Estimated by a model fitted to DFT

1. sinoite (Si<sub>2</sub>N<sub>2</sub>O), Ta–Cr defect pair (Ta<sub>Si</sub>–Cr<sub>i</sub>): ML-predicted HSE pairing energy for (Ta<sub>Si</sub>-Cr<sub>i</sub>) (q = +2) formed from Ta<sub>Si</sub> (q = +1) + Cr<sub>i</sub> (q = +1) (positive means attraction) -0.42 eV
2. MgO [Fm-3m], Ga on Mg's site next to Sc on Mg's site: ML-predicted HSE pairing energy for (Ga<sub>Mg</sub>-Sc<sub>Mg</sub>) (q = +2) formed from Ga<sub>Mg</sub> (q = +1) + Sc<sub>Mg</sub> (q = +1) (positive means attraction) -0.41 eV
3. 3C-SiC [F-43m], Bi on Si's site next to interstitial Ni: ML-predicted HSE pairing energy for (Bi<sub>Si</sub>-Ni<sub>i</sub>) (q = +1) formed from Bi<sub>Si</sub> (q = +1) + Ni<sub>i</sub> (q = 0) (positive means attraction) 0.06 eV
4. zinc-blende SiGe, C–Sc defect pair (C<sub>Si</sub>–Sc<sub>Si</sub>), ordered arrangement of the alloy atoms: ML-HSE pairing energy for (C<sub>Si</sub>-Sc<sub>Si</sub>) (q = -1) formed from C<sub>Si</sub> (q = 0) + Sc<sub>Si</sub> (q = -1) (positive means attraction) 0.24 eV
5. wurtzite ZnO, Li–Fe defect pair (Li<sub>Zn</sub>–Fe<sub>i</sub>): ML-HSE pairing energy for (Li<sub>Zn</sub>-Fe<sub>i</sub>) (q = +1) formed from Li<sub>Zn</sub> (q = -1) + Fe<sub>i</sub> (q = +2) (positive means attraction) 1.81 eV
6. BN [F-43m], Sn on B's site next to Zn on B's site: ML-HSE pairing energy for Fermi level at the valence band maximum (positive means attraction) 0.06 eV
7. baddeleyite (ZrO<sub>2</sub>), Li–Si defect pair (Li<sub>Zr</sub>–Si<sub>Zr</sub>): estimated HSE pairing energy for (Li<sub>Zr</sub>-Si<sub>Zr</sub>) (q = -3) formed from Li<sub>Zr</sub> (q = -3) + Si<sub>Zr</sub> (q = 0) (positive means attraction) 0.9 eV
8. α-quartz SiO<sub>2</sub>, As–F defect pair (As<sub>O</sub>–F<sub>i</sub>): ML-HSE pairing energy for (As<sub>O</sub>-F<sub>i</sub>) (q = +1) formed from As<sub>O</sub> (q = +1) + F<sub>i</sub> (q = 0) (positive means attraction) 3.85 eV
9. ZB GaAs, C–Na defect pair (C<sub>As</sub>–Na<sub>i</sub>): surrogate HSE pairing energy for (C<sub>As</sub>-Na<sub>i</sub>) (q = 0) formed from C<sub>As</sub> (q = -1) + Na<sub>i</sub> (q = +1) (positive means attraction) 0.25 eV
10. monoclinic HfO2 [P21/c], Cu on Hf's site next to a vacancy of Hf: ML-HSE pairing energy for (Cu<sub>Hf</sub>-V<sub>Hf</sub>) (q = -4) formed from Cu<sub>Hf</sub> (q = -2) + V<sub>Hf</sub> (q = -2) (positive means attraction) 0.7 eV
11. zinc-blende InP, Mo–N defect pair (Mo<sub>In</sub>–N<sub>P</sub>): ML-HSE pairing energy for neutral defects (positive means attraction) 0.4 eV
12. beta-Ga2O3 [C2/m], As on Ga's site next to Mo on Ga's site: estimated HSE pairing energy for Fermi level in the middle of the gap (positive means attraction) -0.6 eV
13. 2H-WSe<sub>2</sub>, Be–Co defect pair (Be<sub>W</sub>–Co<sub>i</sub>): estimated HSE pairing energy for Fermi level at the valence band maximum (positive means attraction) 0.66 eV
14. C [Fd-3m], Bi on C's site next to interstitial Cl: ML-estimated HSE pairing energy for neutral defects (positive means attraction) 2.1 eV
15. c-In<sub>2</sub>O<sub>3</sub>, Be–Ge defect pair (Be<sub>In</sub>–Ge<sub>In</sub>): ML-HSE pairing energy for (Be<sub>In</sub>-Ge<sub>In</sub>) (q = +1) formed from Be<sub>In</sub> (q = 0) + Ge<sub>In</sub> (q = +1) (positive means attraction) 0.25 eV
16. zircon (ZrSiO<sub>4</sub>), F–In defect pair (F<sub>O</sub>–In<sub>Zr</sub>): surrogate HSE pairing energy for neutral defects (positive means attraction) 5.97 eV
17. alpha-quartz GeO<sub>2</sub> [P3<sub>1</sub>21], Cd–Lu defect pair (Cd<sub>Ge</sub>–Lu<sub>Ge</sub>): surrogate HSE pairing energy for (Cd<sub>Ge</sub>-Lu<sub>Ge</sub>) (q = -3) formed from Cd<sub>Ge</sub> (q = -2) + Lu<sub>Ge</sub> (q = -1) (positive means attraction) -1.31 eV
18. w-AlN, C–Fe defect pair (C<sub>N</sub>–Fe<sub>Al</sub>): surrogate HSE pairing energy for (C<sub>N</sub>-Fe<sub>Al</sub>) (q = -2) formed from C<sub>N</sub> (q = -1) + Fe<sub>Al</sub> (q = -1) (positive means attraction) -0.71 eV
19. ZrHfO<sub>4</sub> [Pc], Na–Cu defect pair (Na<sub>Hf</sub>–Cu<sub>i</sub>), ordered arrangement of the alloy atoms: ML-estimated HSE pairing energy for Fermi level in the middle of the gap (positive means attraction) 1.37 eV
20. alpha-Al<sub>2</sub>O<sub>3</sub> [R-3c], Zr–Li defect pair (Zr<sub>Al</sub>–Li<sub>i</sub>): ML-predicted HSE pairing energy for (Zr<sub>Al</sub>-Li<sub>i</sub>) (q = +1) formed from Zr<sub>Al</sub> (q = 0) + Li<sub>i</sub> (q = +1) (positive means attraction) 0.27 eV
21. hexagonal La2O3 [P-3m1], Br on O's site next to S on O's site: ML-HSE pairing energy for (Br<sub>O</sub>-S<sub>O</sub>) (q = +1) formed from Br<sub>O</sub> (q = +1) + S<sub>O</sub> (q = 0) (positive means attraction) 0.37 eV
22. cubic Y<sub>2</sub>O<sub>3</sub> [Ia-3], Be–vacancy defect pair (Be<sub>Y</sub>–V<sub>O</sub>): ML-estimated HSE pairing energy for (Be<sub>Y</sub>-V<sub>O</sub>) (q = 0) formed from Be<sub>Y</sub> (q = -1) + V<sub>O</sub> (q = +1) (positive means attraction) 1.03 eV
23. wurtzite GaN, Re–Y defect pair (Re<sub>Ga</sub>–Y<sub>Ga</sub>): ML-estimated HSE pairing energy for Fermi level at the conduction band minimum (positive means attraction) 0.21 eV
24. rhombohedral perovskite AlLaO<sub>3</sub>, Mo–Nb defect pair (Mo<sub>Al</sub>–Nb<sub>Al</sub>): surrogate HSE pairing energy for neutral defects (positive means attraction) 0.43 eV
25. ZnGaInO<sub>4</sub> [P2/m], Sn–Te defect pair (Sn<sub>In</sub>–Te<sub>O</sub>), ordered arrangement of the alloy atoms: ML-estimated HSE pairing energy for neutral defects (positive means attraction) -0.04 eV
26. cubic Sc<sub>2</sub>O<sub>3</sub> [Ia-3], Nb–vacancy defect pair (Nb<sub>Sc</sub>–V<sub>O</sub>): estimated HSE pairing energy for (Nb<sub>Sc</sub>-V<sub>O</sub>) (q = -2) formed from Nb<sub>Sc</sub> (q = -1) + V<sub>O</sub> (q = -1) (positive means attraction) 1.13 eV
27. rutile SnO<sub>2</sub> [P4<sub>2</sub>/mnm], Mg–Li defect pair (Mg<sub>Sn</sub>–Li<sub>i</sub>): ML-estimated HSE pairing energy for (Mg<sub>Sn</sub>-Li<sub>i</sub>) (q = -1) formed from Mg<sub>Sn</sub> (q = -2) + Li<sub>i</sub> (q = +1) (positive means attraction) 1.38 eV
28. CuAu-type GaInAs<sub>2</sub>, N–Re defect pair (N<sub>As</sub>–Re<sub>Ga</sub>), ordered arrangement of the alloy atoms: ML-estimated HSE pairing energy for (N<sub>As</sub>-Re<sub>Ga</sub>) (q = +1) formed from N<sub>As</sub> (q = 0) + Re<sub>Ga</sub> (q = +1) (positive means attraction) 0.17 eV
29. zinc-blende ZnS [F-43m], Ag on Zn's site next to Mo on Zn's site: ML-predicted HSE pairing energy for (Ag<sub>Zn</sub>-Mo<sub>Zn</sub>) (q = 0) formed from Ag<sub>Zn</sub> (q = -1) + Mo<sub>Zn</sub> (q = +1) (positive means attraction) 0.53 eV
30. β-Si<sub>3</sub>N<sub>4</sub>, Br–C defect pair (Br<sub>N</sub>–C<sub>N</sub>): ML-HSE pairing energy for neutral defects (positive means attraction) 1.97 eV
31. CaF<sub>2</sub> [Fm-3m], Mg–F defect pair (Mg<sub>Ca</sub>–F<sub>i</sub>): ML-predicted HSE pairing energy for (Mg<sub>Ca</sub>-F<sub>i</sub>) (q = +1) formed from Mg<sub>Ca</sub> (q = +1) + F<sub>i</sub> (q = 0) (positive means attraction) 0.57 eV
32. sphalerite ZnTe, Ga–Mg defect pair (Ga<sub>Te</sub>–Mg<sub>Zn</sub>): estimated HSE pairing energy for (Ga<sub>Te</sub>-Mg<sub>Zn</sub>) (q = +1) formed from Ga<sub>Te</sub> (q = +1) + Mg<sub>Zn</sub> (q = 0) (positive means attraction) 0.31 eV